triclinic Ca(BrO4)2·4H2O (P-1, triclinic); ML-DFT-HSE06; predicted energy band gap: 5.73 eV
hexagonal LuK3Si2O7 (P63/mmc, hexagonal), 300 K; ML-DFT-r2SCAN; phonon thermal conductivity of the isotopically pure crystal: 1.64 W/m-K
tetragonal ZnLaO2 (P4/mmm, tetragonal), (210)-oriented surface; ML-DFT-PBEsol; workfunction: 2.76 eV
Ge(110) [Fd-3m]/Cu2ZnSiTe4(103) [I-42m] stack; ML-r²SCAN+rVV10 (remark: this method failed a lab check); interface separation energy: 1.19 J/m^2
orthorhombic RhSc2 (Pnma, orthorhombic), (001)-oriented surface; ML-DFT-r2SCAN; workfunction: 2.98 eV
Ti0.51Hf0.49OxNy glass (N/(N+O) = 0.33); ML-DFT-r2SCAN (remark: a learned potential made the glass); static k value: 28.2
tetragonal SbCr2Ge2 (I4/mmm, tetragonal), neutral missing chromium atom, Cr-rich chemical potentials; ML-DFT-r2SCAN; formation energy: 0.75 eV
Ge45P14Se41 glass; ML-r²SCAN with HSE06's shift (remark: a learned potential made the glass; this method failed a lab check); predicted Tauc gap: 0.76 eV